Machine-learning estimates:

Crystal & Symmetry & Case & Functional & Remark & (+/0) level relative to the valence band maximum [eV] \\
\hline
Sc2Al4WO12 & R-3 & Ge on the Al site & ML-DD-RSH-CAM & further charges may be stable & 4.55 \\
Ga2TaO5 & I4/m & Mg on Ga's site & ML-HSE06 & further charges may be stable & 0.55 \\
Cs2Te3 & Cmc21 & As on the Te site & ML-DD-RSH-CAM & further charges may be stable & 0.27 \\
CaLiP & P63/mmc & Ca on the Li site & ML-HSE06 & further charges may be stable & 1.68 \\
PtO2 & P-3m1 & F on O's site & ML-HSE06 & further charges may be stable & 1.44 \\
BaSrCu2S3 & P21 & Mg on Cu's site & ML-HSE06 & further charges may be stable & 2.20 \\
Si & Cmcm & substitutional P dopant & ML-HSE06 & further charges may be stable & 1.00 \\
LuVO4 & I41/amd & O vacancy & ML-DD-RSH-CAM & further charges may be stable & 4.62 \\
Ag8SiSe6 & Pna21 & interstitial Ta & ML-DD-RSH-CAM & further charges may be stable & 1.31 \\
SrMg3SiN4 & I41/a & Pd on the Mg site & ML-HSE06 & further charges may be stable & 1.01 \\
BaSr2GaO4F & I4/mcm & missing F atom & ML-r2SCAN with HSE06 band edges & further charges may be stable & 3.64 \\
Y2Si2S7 & P21/c & S interstitial & ML-r2SCAN with HSE06 band edges & further charges may be stable & 0.80 \\
BP & P63mc & Bi on P's site & ML-r2SCAN with HSE06 band edges & further charges may be stable & 0.06 \\
In3GaAs4 & P-43m & Sn on the In site & ML-DD-RSH-CAM & further charges may be stable & 0.64 \\
La2MoO6 & I41/acd & H in an interstitial position & ML-DD-RSH-CAM & further charges may be stable & 3.80 \\
Si3N4 & Fd-3m & As on the Si site & ML-HSE06 & further charges may be stable & 4.02 \\
Ba3Ca3MoS7O & Aea2 & F on the S site & ML-r2SCAN+rVV10 with HSE06 band edges & further charges may be stable & 1.20 \\
Bi2AsS2 & C2/m & Br on the S site & ML-HSE06 & further charges may be stable & 0.63 \\
Cu3VTe4 & P-43m & Mo on V's site & ML-DD-RSH-CAM & further charges may be stable & 0.63 \\
KNb3O8 & Cmcm & W on the Nb site & ML-HSE06 & further charges may be stable & 3.60 \\
InP & P63mc & Ho on the In site & ML-r2SCAN+rVV10 with HSE06 band edges & further charges may be stable; 4f levels left out & 0.01 \\
Ca3Al3P5 & R-3c & Al interstitial & ML-DD-RSH-CAM & further charges may be stable & 1.83 \\
antifluorite Mg2C & - & Al on the C site & ML-r2SCAN with HSE06 band edges & further charges may be stable & 0.83 \\
Ca3AlP3 & P-1 & P on the Al site & ML-r2SCAN+rVV10 with HSE06 band edges & further charges may be stable & 0.93 \\
Ca7AlCrN7 & P1 & Cr interstitial & ML-r2SCAN with HSE06 band edges & further charges may be stable & 1.44 \\
SrY2O4 & Cmcm & La on the Sr site & ML-r2SCAN with HSE06 band edges & further charges may be stable & 4.61 \\
ScSbTe3 & Pnma & Ni on the Sc site & ML-r2SCAN+rVV10 with HSE06 band edges & further charges may be stable & 0.18 \\
Sr3HgBr8 & R-3m & interstitial H & ML-r2SCAN+rVV10 with HSE06 band edges & further charges may be stable & 2.13 \\
Mg2Mo3O8 & P63mc & Mo vacancy & ML-r2SCAN with HSE06 band edges & further charges may be stable & 1.09 \\
InAl3N4 & Cm & missing N atom & ML-HSE06 & further charges may be stable & 3.33 \\
AgCuZnSnTe4 & I-4 & Ti on the Zn site & ML-r2SCAN+rVV10 with HSE06 band edges & further charges may be stable & 0.32 \\
Ba2B4Se13 & P21/c & Br on Se's site & ML-DD-RSH-CAM & further charges may be stable & 1.08 \\